Surrogate-model predictions

P6<sub>3</sub>/mmc Ru(0001)/Pnma BaCu<sub>2</sub>Se<sub>2</sub>(101) interface by ML-predicted r²SCAN+rVV10 (remark: this method failed a lab check: work of separation) → interfacial work of separation 2.43 J/m2